| crystal | symmetry | case | functional | remark | result |
|---|---|---|---|---|---|
| PaNi2Ir3 | P3 | - | ML-r2SCAN | - | ε_2 at 1.5 eV excluding the intraband (Drude) term 43.8 |
| BaSrCaZn | P4mm, no. 99 | - | ML-r2SCAN | - | mass density 3.46 g cm⁻³ |
| LiCuIn₂S₄ | I-4, no. 82 | - | ML-r²SCAN+rVV10 | - | cell volume per atom 21.6 Å3/atom |
| YHfN₂ | R-3m, no. 166 | V_N× | ML-r2SCAN | - | change in total cell magnetization due to one vacancy 0.001 μ_B |
| Y₄CuZn₂Al | R-3m, no. 166 | - | ML-r2SCAN | - | resistivity–mean free path product along the best axis 16.4 ×10⁻¹⁶ Ω m² |
| Dy₃NiInS₇ | P6₃, no. 173 | temp. 300 K | ML-r2SCAN | - | percentage of the inverse lifetime of heat-carrying phonons due to four-phonon collisions 6.5 |
| NbBO₄ | Imm2, no. 44 | - | ML-r²SCAN, of the electrons alone, at long wavelengths | - | refractive index anisotropy (Δn) 0.103 |
| film of LiZnN(110) (F-43m) on Sb₂Se₃(100) (Pnma) | - | - | ML-r²SCAN+rVV10 with HSE06 band edges | - | barrier height for electrons going from Sb₂Se₃ to LiZnN 0.95 eV |
| CaAu6Sb2 | C2/m | - | ML-r2SCAN | - | intensity reflection coefficient at 633 nm 59.8 % |
| Ca₂Cu₉Mg₃ | C222, no. 21 | - | ML-r2SCAN | - | ε_2 at 3 eV excluding the intraband (Drude) term 7.69 |
| amorphous Ta59C20Nb15Al6 oxynitride with 41% N | - | - | ML-r²SCAN+rVV10 | a learned potential made the glass | average number of nearest neighbors per cation 5.05 |
| Sc2Pt2O7 | Fd-3m | - | ML-r2SCAN | - | energy of zero-point lattice vibrations 74.1 meV/atom |